Estimates, from a fitted model

So the ML-estimated work function Φ of SrSnO2 is 1.84 eV.

So the ML-estimated work function Φ of H4V6OF2 (space group P212121) is 3.98 eV.